Machine-learning estimates for materials that may not exist (not first-principles results).

melt-quenched amorphous In0.48Zn0.27Hf0.16Sn0.09O1.49 / ML-r2SCAN+rVV10 (remark: a learned potential made the glass) / Young's modulus 112 GPa
melt-quenched amorphous Ge57Hf25S18 / ML-r2SCAN+rVV10 (remark: a learned potential made the glass) / Young's modulus 86 GPa
melt-quenched amorphous Ta0.37Ti0.37Zr0.26O2.185 / ML-r2SCAN+rVV10 (remark: a learned potential made the glass) / Young's modulus 111 GPa
amorphous Mo38Ni62 / ML-r²SCAN (remark: a learned potential made the glass; the modulus is about 15% above a fully relaxed glass's) / Young's modulus 158 GPa
melt-quenched amorphous BOxNy (N/(N+O) = 0.2) / ML-r2SCAN+rVV10 (remark: a learned potential made the glass) / Young's modulus 52.4 GPa
amorphous Ba61Ti39 oxide / ML-r2SCAN+rVV10 (remark: a learned potential made the glass) / Young's modulus 50.5 GPa
amorphous W23Te77 / ML-r2SCAN+rVV10 (remark: a learned potential made the glass) / Young's modulus 26.0 GPa
amorphous Pb47As21Se32 / ML-r2SCAN+rVV10 (remark: a learned potential made the glass) / Young's modulus 25.8 GPa
melt-quenched amorphous Si0.82Al0.1Ba0.08OxNy (N/(N+O) = 0.8) / ML-r2SCAN+rVV10 (remark: a learned potential made the glass) / Young's modulus 182 GPa
amorphous Si71P17La6B6 oxide / ML-r2SCAN+rVV10 (remark: a learned potential made the glass) / Young's modulus 58 GPa
melt-quenched amorphous Si0.52Zn0.35La0.13O1.585 / ML-r2SCAN+rVV10 (remark: a learned potential made the glass) / Young's modulus 74 GPa
amorphous La33Si33N34 / ML-r²SCAN (remark: a learned potential made the glass; the modulus is about 15% above a fully relaxed glass's) / Young's modulus 75 GPa
amorphous Ir65Al15Zn13Zr7 oxide / ML-r2SCAN+rVV10 (remark: a learned potential made the glass) / Young's modulus 96 GPa
melt-quenched amorphous Zn0.65Ge0.21W0.14O1.49 / ML-r2SCAN+rVV10 (remark: a learned potential made the glass) / Young's modulus 74 GPa
melt-quenched amorphous Ge4Si33Te63 / ML-r2SCAN+rVV10 (remark: a learned potential made the glass) / Young's modulus 18.3 GPa
melt-quenched amorphous Ti0.62Ba0.2Si0.1Ge0.08O1.8 / ML-r2SCAN+rVV10 (remark: a learned potential made the glass) / Young's modulus 83 GPa
melt-quenched amorphous Al0.46Ti0.29La0.25O1.645 / ML-r2SCAN+rVV10 (remark: a learned potential made the glass) / Young's modulus 110 GPa
melt-quenched amorphous Se65Sn12Ta23 / ML-r2SCAN+rVV10 (remark: a learned potential made the glass) / Young's modulus 31.8 GPa
melt-quenched amorphous Al0.71Si0.22La0.07O1.61 / ML-r2SCAN+rVV10 (remark: a learned potential made the glass) / Young's modulus 120 GPa
melt-quenched amorphous Si0.75Ca0.25OxNy (N/(N+O) = 0.54) / ML-r2SCAN+rVV10 (remark: a learned potential made the glass) / Young's modulus 131 GPa
amorphous Hf48Ge22Sr21Nb9 oxide / ML-r2SCAN+rVV10 (remark: a learned potential made the glass) / Young's modulus 94 GPa
melt-quenched amorphous Si0.85Zr0.15O2 / ML-r2SCAN+rVV10 (remark: a learned potential made the glass) / Young's modulus 66 GPa
a-Fe27W52Zr21 / ML-r²SCAN (remark: a learned potential made the glass; the modulus is about 15% above a fully relaxed glass's) / Young's modulus 141 GPa
melt-quenched amorphous Si–N–H (46 at.% Si, 30 at.% N and 24 at.% H, mass density 2.031 g cm⁻³) / ML-r2SCAN+rVV10 (remark: a learned potential made the glass) / Young's modulus 84 GPa